{"compound": "intermetallic Sr8ZnGa2", "space_group": "C2/m", "method": "ML-r2SCAN", "Drude plasma frequency [eV]": 1.48}
{"compound": "Ge2SeO", "space_group": "P21/m", "method": "ML-r2SCAN", "ion-clamped dielectric constant": 9.2}
{"compound": "potassium actinium tungsten oxide (KAcW2O8)", "space_group": "C2/m", "method": "ML-r2SCAN", "estimated band gap [eV]": 4.35}
{"compound": "amorphous Sb0.53S0.3Ga0.11Ag0.06", "method": "ML-r2SCAN+rVV10", "remark": "a learned potential made the glass", "volumetric mass density [g cm⁻³]": 5.28}
{"compound": "cesium scandium oxide (CsScO2)", "space_group": "Pna21", "system": "at 300 kelvin", "method": "ML-r2SCAN", "k_L (no isotope scattering) [W/(m K)]": 1.45}
{"compound": "amorphous Si0.67Ga0.33O1.83", "method": "ML-r2SCAN", "remark": "a learned potential made the glass", "formation energy E_f [eV atom⁻¹]": -2.72}
{"compound": "RbLuCoO3", "space_group": "Cmcm", "system": "(001) surface, from the bulk band edges", "method": "ML-r2SCAN+U", "ionization potential [eV]": 3.56}
{"compound": "YbCr2As2", "space_group": "I4/mmm", "method": "ML-r2SCAN", "enthalpy of formation [eV atom⁻¹]": -0.70}